Values estimated by a neural network for possibly hypothetical materials.

compound; space group; system; theory; remark; result
Ti-Ta-Nb-O glass (cation ratio Ti:Ta:Nb = 53:26:21); -; -; ML-DFT-r2SCAN; a learned potential made the glass; total dielectric constant (electronic + ionic) 25.8
Cr (110) in contact with TaB (101) (CrB structure); -; -; ML-r2SCAN+rVV10; this method failed a lab check; W_sep 4.33 J m-2
Si-Mg-Al-O glass (cation ratio Si:Mg:Al = 66:29:5); -; -; ML-r2SCAN+rVV10; a learned potential made the glass; energy of formation ΔEf -2.98 eV per atom
(001)-oriented Cd2 Gd1 Sn1 surface; P4/mmm; -; ML-RPBE; -; energy of chlorine adsorption with the revised Perdew–Burke–Ernzerhof (RPBE) functional -2.00 eV
Ag3 In4 Pb2 Y3; P2_1/c; -; ML-DFT-r2SCAN; -; estimated VBM–CBM gap 0.00 eV
Ag (110)/HfS2 monolayer contact; -; -; ML-r2SCAN+rVV10; -; Wad (unrelaxed) 0.82 J m-2
ordered Hg0.5Zn0.5Se; Pna2_1; native zinc interstitial; ML-DFT-HSE06; further charges may be stable; (1+/0) defect level above the top of the valence band 1.10 eV
BiRe/HfSiO4, interfacial oxygen 4.5 nm⁻²; -; -; ML-DFT-r2SCAN; a learned potential made the glass; W_sep (unrelaxed) 1.01 J m-2
(0001)-oriented ordered Rb4CCl1.5Br1.5 surface; R-3m; -; ML-DFT-r2SCAN; -; VBM depth below vacuum 3.82 eV
C14 Cl2 Co1 F14 N4; P2_1; -; ML-r2SCAN+rVV10; -; effective mass of electrons 15.7 m0
MnCe2O4; Cmcm; (001) surface; ML-DFT-r2SCAN; -; electron work function 2.88 eV
MgAl2O4 (100) [Fd-3m] contacted by PdSi (011) [Pnma]; -; -; ML-r2SCAN+rVV10 with HSE06 band edges; this method failed a lab check; ΦBn 2.89 eV
TaON (100) [P2_1/c] with a LaAlO3 (01-12) [R-3c] overlayer; -; -; ML-r2SCAN+rVV10; this method failed a lab check; W_sep 1.95 J m-2
Cr7 Nd8 O24 Sb1; P-1; -; ML-r2SCAN+U; -; effective mass of holes 4.8 m0
(001)-oriented C8H13NO3S surface; P2_1; from the bulk band edges; ML-DFT-r2SCAN; -; VBM depth below vacuum 5.79 eV
Sr2GaO2Cl; R-3m; -; ML-DFT-r2SCAN; -; modulus of rigidity 23.0 GPa